Estimated by a model fitted to DFT

HfO<sub>2</sub>(010) (Pbca) covered by Bi<sub>2</sub>Ru<sub>2</sub>O<sub>7</sub>(100) by surrogate r2SCAN+rVV10 (remark: this method failed a lab check: work of separation) → work of separation 1.76 J/m²
LaZn<sub>5</sub>(10-10) covered by Ti(10-11) by surrogate r2SCAN+rVV10 → work of separation 3.39 J/m²
SrCaGe(100) covered by V<sub>6</sub>C<sub>5</sub>(0001) by surrogate r2SCAN+rVV10 (remark: this method failed a lab check: work of separation) → work of separation 1.36 J/m²
PaAs(100) covered by PdCoO<sub>2</sub>(01-15) by surrogate r2SCAN+rVV10 → work of separation 3.44 J/m²
CuAlS<sub>2</sub>(101) covered by Mg(10-11) by surrogate r2SCAN+rVV10 (remark: this method failed a lab check: work of separation) → work of separation 0.96 J/m²
I41/a SrZnF4(001) on Pm-3m KMgH3(100) by surrogate r2SCAN+rVV10 → work of separation 0.58 J/m²
MoC(11-20) covered by Ti<sub>3</sub>Al(20-21) by surrogate r2SCAN+rVV10 → work of separation 5.29 J/m²
Zr(0001) deposited on Ga-terminated Ti<sub>2</sub>GaC(0001) by surrogate r2SCAN+rVV10 (remark: this method has passed no lab check, and failed one on pairs that react) → work of separation 3.68 J/m²
Sn(100) covered by CuMnAs(100) by surrogate r2SCAN+rVV10 → work of separation 1.48 J/m²
P6/mmm HfB2(10-11) on P212121 As2O5(101) by surrogate r2SCAN+rVV10 (remark: this method failed a lab check: work of separation) → work of separation 3.13 J/m²
I-42d MgGeP2(100) on Pn-3m Cu2O(111) by surrogate r2SCAN+rVV10 → work of separation 1.34 J/m²
BaAg<sub>2</sub>(011) covered by TmTl(111) by surrogate r2SCAN+rVV10 → work of separation 1.38 J/m²
Fm-3m BaF2(110) on Pbcn BiVO4(010) by surrogate r2SCAN+rVV10 → work of separation 0.48 J/m²
Pm-3m SrHg(110) on Pm-3m Ti3AlN(110) by surrogate r2SCAN+rVV10 → work of separation 2.24 J/m²
Ga(001) covered by Yb(111) by surrogate r2SCAN+rVV10 → work of separation 2.02 J/m²
I4/mcm Cr5B3(112) on Pm-3m VTc(100) by surrogate r2SCAN+rVV10 → work of separation 5.7 J/m²
BiOF(001) covered by Nb<sub>5</sub>Te<sub>4</sub>(110) by surrogate r2SCAN+rVV10 (remark: this method failed a lab check: work of separation) → work of separation 0.62 J/m²
P63/mmc V2AlC(0001) on Pm-3m PrB6(111) by surrogate r2SCAN+rVV10 → work of separation 4.05 J/m²
LaSn<sub>3</sub>(110) covered by WN(10-10) by surrogate r2SCAN+rVV10 → work of separation 1.35 J/m²
Ir(111) deposited on YAlO<sub>3</sub>(001) by surrogate r2SCAN+rVV10 (remark: this method failed a lab check: a work of adhesion's change between two substrates) → work of separation 1.59 J/m²
Cs<sub>2</sub>Se<sub>3</sub>(110) covered by RuB<sub>2</sub>(100) by surrogate r2SCAN+rVV10 (remark: this method failed a lab check: work of separation) → work of separation 1.01 J/m²
Bi<sub>2</sub>O<sub>2</sub>Se(103) covered by HfO<sub>2</sub>(010) (Pbca) by surrogate r2SCAN+rVV10 → work of separation 1.43 J/m²
FeAl<sub>6</sub>(111) covered by hexagonal NbN(10-10) by surrogate r2SCAN+rVV10 → work of separation 2.1 J/m²
CuPd(110) deposited on CaF<sub>2</sub>(110) by surrogate r2SCAN+rVV10 (remark: this method failed a lab check: a work of adhesion's change between two substrates) → work of separation 0.69 J/m²
Fd-3m TiW(110) [bcc (110)] on I-43m Pd16S7(110) by surrogate r2SCAN+rVV10 → work of separation 4.38 J/m²
Mg<sub>2</sub>PN<sub>3</sub>(100) covered by Ir<sub>4</sub>Si<sub>5</sub>(001) by surrogate r2SCAN+rVV10 (remark: this method failed a lab check: work of separation) → work of separation 1.88 J/m²
Cu<sub>3</sub>Au(111) covered by Nd(0001) by surrogate r2SCAN+rVV10 → work of separation 2.59 J/m²
InI(010) covered by BaAg<sub>5</sub>(10-10) by surrogate r2SCAN+rVV10 (remark: this method failed a lab check: work of separation) → work of separation 0.84 J/m²
SrY<sub>2</sub>O<sub>4</sub>(001) covered by Ag(100) by surrogate r2SCAN+rVV10 (remark: this method failed a lab check: work of separation) → work of separation 0.98 J/m²
GaF<sub>3</sub>(10-14) covered by ZrTe<sub>3</sub>(001) by surrogate r2SCAN+rVV10 (remark: this method failed a lab check: work of separation) → work of separation 0.38 J/m²
Fe<sub>3</sub>O<sub>4</sub>(100) covered by SrNbO<sub>3</sub>(101) by surrogate r2SCAN+rVV10 → work of separation 2.89 J/m²
Pm-3m ZrRu(100) on Fd-3m LaNi2(100) by surrogate r2SCAN+rVV10 → work of separation 3.53 J/m²